Q: What does ML-RPBE give for monoclinic Fe-Ni-Rh compound Fe<sub>20</sub>NiRh<sub>3</sub>(112) (space group Cm, No. 8)?
A: The DFT-RPBE CH<sub>3</sub> adsorption energy is 0.50 eV.

Q: What does ML-RPBE give for the (111) surface of LiPdPt6 (space group Fm-3m)?
A: The RPBE-calculated sulfur adsorption energy ΔE_S* is -1.62 eV.

Q: What does an ML model of the study of adsorption in HSE06 (starting from r2SCAN+rVV10's structures) give for the (010) surface of Na3GeTe3 (space group C2/c)?
A: The E<sub>ads</sub> of CO (HSE06) is -0.17 eV.

Q: What does ML-r²SCAN give for the (10-11) surface of Ta9Ga16Rh3 (space group R-3)?
A: The ΔE_F* (r2SCAN) is -1.69 eV.

Task: estimate the ML-RPBE result for rhombohedral Ta-Zr-Zn compound Ta<sub>2</sub>ZrZn<sub>9</sub>(0001) (space group R-3m, No. 166).
Answer: RPBE-calculated hydrogen adsorption energy ΔE_H* -0.49 eV

Task: estimate the ML-BEEF-vdW, on RPBE's structures result for the (311) facet of monoclinic potassium plutonium oxide (K<sub>4</sub>PuO<sub>4</sub>) (space group C2/m, No. 12).
Answer: BEEF-vdW adsorption energy of OH -0.96 eV

Task: estimate the ML-r²SCAN result for the (103) surface of TaIr3Al2 (space group P4/mmm).
Answer: adsorption energy of NH<sub>3</sub> calculated with the r²SCAN functional -1.34 eV

Task: estimate the ML-RPBE result for the (001) facet of tetragonal lithium hafnium nitride (LiHf<sub>3</sub>N<sub>4</sub>) (space group I4/mmm, No. 139).
Answer: RPBE-calculated hydrogen adsorption energy ΔE_H* 0.01 eV

Task: estimate the ML-RPBE result for the (110) surface of AlTaO4 (space group I41md).
Answer: RPBE-calculated hydrogen adsorption energy ΔE_H* 0.70 eV

Task: estimate the ML model of the study of adsorption in HSE06+D4 (starting from r2SCAN+rVV10's structures) result for the (30-4) facet of monoclinic praseodymium cadmium antimonide (Pr<sub>2</sub>Cd<sub>3</sub>Sb<sub>4</sub>) (space group Pc, No. 7).
Answer: oxygen adsorption energy E<sub>ads</sub> at the HSE06-D4 level -0.30 eV

Task: estimate the ML-r²SCAN result for hexagonal F<sub>2</sub>Ca<sub>12</sub>Zn<sub>7</sub>(10-10) (space group P-6, No. 174).
Answer: ΔE_S* (r2SCAN) -3.34 eV

Q: What does an ML model of the study of adsorption in HSE06+D4 (starting from r2SCAN+rVV10's structures) give for the (010) surface of NaAlSe2 (space group P-1)?
A: The hydrogen adsorption energy E<sub>ads</sub> at the HSE06-D4 level is 2.00 eV.